These calculated values have been blurred a little, so none is exact.

For the dopant segregation energy referenced to the bulk for the a-Ti0.50Si0.50/Si contact with Si-site Se in the film (wide sample #4, site #2, neighbors 5 × Ti, 2 × Si), the approximate HSE06 with spin–orbit coupling value is about -1.7 eV.
Question: For diffusion of O-site S via O vacancies in rock-salt MgO (Fm-3m, charge state 0), what is the energy of the highest-lying transition state in which the impurity atom moves in approximate DFT (r2SCAN)? Answer: 4.99 eV.
The approximate r²SCAN+rVV10 with HSE06 band edges value of the conduction band offset Ec(HfSeS) − Ec(ZrS2) for the 2D heterostructure HfSeS/ZrS2 is 0.27 eV.
The approximate DFT (r2SCAN) result for the lowest energy found relative to the nearest-neighbour configuration for defects 4.7 Å apart in charge state 0 of the vacancy–vacancy complex (V_O–V_Mg) in periclase (MgO) is 0.92 eV.
With exchange and correlation described by approximate r²SCAN+rVV10, the interfacial work of separation for trigonal La2O3(0001) with a Ba2NF(0001) overlayer is 0.85 J/m^2.
Approximate hybrid DFT (HSE06) predicts the pairing energy (Fermi level at the host's own trapped hole's level, energy released on pairing) for the vacancy–Zr complex (V_Y–Zr_Y) in cubic Y2O3 (remark: the host may rearrange around Zr_Y–v_Y(+2); the host may rearrange around v_Y(+2); a lower state of v_Y(+2) may be missing) to be about -0.45 eV.
